Values estimated by a neural network (not simulated directly):

Ca₄HfSb₅ [Immm, No. 71] / ML-r2SCAN+rVV10 / mean interband ε2 from 800 to 2500 nm: 14.7
Zr2Pd2Zn3 [C2/m] / ML-r2SCAN meta-GGA / mean interband ε2 from 800 to 2500 nm: 41.8
La₂Mg₆Ag₃ [P6̄2m, No. 189] / ML-r2SCAN meta-GGA / mean interband ε2 from 800 to 2500 nm: 47.1
NbMo₁₄Al [Cmmm, No. 65] / ML-r2SCAN meta-GGA / mean interband ε2 from 800 to 2500 nm: 62.7
La4RuAg [C2/c] / ML-r2SCAN meta-GGA / mean interband ε2 from 800 to 2500 nm: 46.3
As₃TeS [P2₁/m, No. 11] / ML-r2SCAN meta-GGA / mean interband ε2 from 800 to 2500 nm: 12.1
Hf4PdAl [I422] / ML-r2SCAN meta-GGA / mean interband ε2 from 800 to 2500 nm: 57.9
Ti₅Al₂GaNi₂Rh₂ [F4̄3m, No. 216] / ML-r2SCAN meta-GGA / mean interband ε2 from 800 to 2500 nm: 36.4
La₃Tc₄Al₂ [C2/m, No. 12] / ML-r2SCAN meta-GGA / mean interband ε2 from 800 to 2500 nm: 44.0
Zr₂Ga₃ [Fdd2, No. 43] / ML-r2SCAN meta-GGA / mean interband ε2 from 800 to 2500 nm: 29.0
Ba₂RuNi [P2₁/m, No. 11] / ML-r2SCAN meta-GGA / mean interband ε2 from 800 to 2500 nm: 19.5
Ca₂ErTcO₆ [Fm3̄m, No. 225] / ML-r2SCAN meta-GGA / mean interband ε2 from 800 to 2500 nm: 0.5